Estimates for ideal, clean interfaces

Within ML-predicted r2SCAN+rVV10, tetragonal Cu2HgGeS4(001) on tetragonal HfO2(001) is found to have a work of separation W_sep of 0.43 J m-2.
a film of Cu3Au(111) on YOF(0001) was studied in ML-predicted r2SCAN+rVV10 (remark: this method failed a lab check: a work of adhesion's change between two substrates), where its work of separation W_sep equals 0.42 J m-2.
a film of La(001) on OsB2(210) was studied in ML-predicted r2SCAN+rVV10 (remark: this method has passed no lab check, and failed one on pairs that react), where its work of separation W_sep equals 3.17 J m-2.
hexagonal Hf(10-11) on CsCl-type TmTl(100) was studied in ML-predicted r2SCAN+rVV10, where its work of separation W_sep equals 2.88 J m-2.
Within ML-predicted r2SCAN+rVV10, Im-3m W(110) on Pnma Ca3SiO(100) (remark: this method failed a lab check: work of separation) is found to have a work of separation W_sep of 1.31 J m-2.
cubic SnF3(100) on cubic BaZrO3(110) was studied in ML-predicted r2SCAN+rVV10, where its work of separation W_sep equals 1.3 J m-2.
Sb(0001) on TiSi2(010) (C49 structure) was studied in ML-predicted r2SCAN+rVV10 (remark: this method has passed no lab check, and failed one on pairs that react), where its work of separation W_sep equals 0.96 J m-2.
Within ML-predicted r2SCAN+rVV10, I-4 Zr3Te(100) on P4/nmm CaHBr(001) (remark: this method failed a lab check: work of separation) is found to have a work of separation W_sep of 0.49 J m-2.
CsCl-type NdCd(100) on hexagonal LaCu2(10-11) was studied in ML-predicted r2SCAN+rVV10, where its work of separation W_sep equals 2.02 J m-2.
Within ML-predicted r2SCAN+rVV10, trigonal CaMg2Bi2(10-11) on trigonal MgBe2N2(10-11) is found to have a work of separation W_sep of 0.47 J m-2.
Within ML-predicted r2SCAN+rVV10, tetragonal InBi(102) on wurtzite-derived Zn2PN3(100) (remark: this method failed a lab check: work of separation) is found to have a work of separation W_sep of 0.65 J m-2.
cubic LiZn(100) on tetragonal BiOCl(001) was studied in ML-predicted r2SCAN+rVV10 (remark: this method failed a lab check: work of separation), where its work of separation W_sep equals 0.51 J m-2.
C15 LuIr2(100) on orthorhombic ZnGeN2(010) was studied in ML-predicted r2SCAN+rVV10 (remark: this method failed a lab check: work of separation), where its work of separation W_sep equals 3.06 J m-2.
hcp Lu(10-11) on cubic LuNiSb(110) was studied in ML-predicted r2SCAN+rVV10 (remark: this method failed a lab check: work of separation), where its work of separation W_sep equals 2.51 J m-2.
cubic YNiBi(110) on orthorhombic RuSb2(110) was studied in ML-predicted r2SCAN+rVV10, where its work of separation W_sep equals 1.7 J m-2.
Within ML-predicted r2SCAN+rVV10, trigonal Te(10-10) on cubic Xe(110) is found to have a work of separation W_sep of 0.17 J m-2.